Learned estimates of DFT results for possibly hypothetical materials (not simulated directly)

ML-r2SCAN+rVV10 gives Fe18Ir3Pb3Se2Br11 (P-1) (remark: without LO-TO splitting) a top optical phonon of 334 cm⁻¹.
ML-r2SCAN meta-GGA predicts that BaSbPO5 (P3_221) (remark: without LO-TO splitting) has a top optical phonon of 1086 cm⁻¹.
ML-r2SCAN+rVV10 gives RbMgSb (P6_3mc) (remark: without LO-TO splitting) a top optical phonon of 250 cm⁻¹.
ML-r2SCAN meta-GGA predicts that LuCuW2O8 (P-1) (remark: without LO-TO splitting) has a top optical phonon of 921 cm⁻¹.
ML-r2SCAN meta-GGA predicts that PdIr3 (Pm-3m) (remark: without LO-TO splitting) has a top optical phonon of 197 cm⁻¹.
ML-r2SCAN meta-GGA predicts that TlSbTe2 (thallium antimony telluride) (Fd-3m) (remark: without LO-TO splitting) has a top optical phonon of 124 cm⁻¹.
ML-r2SCAN+rVV10 gives SrAlGa3Te4Se (P21/c) (remark: without LO-TO splitting) a top optical phonon of 363 cm⁻¹.
ML-r2SCAN meta-GGA predicts that Na3Zr2N5O7 (Pc) (remark: without LO-TO splitting) has a top optical phonon of 1760 cm⁻¹.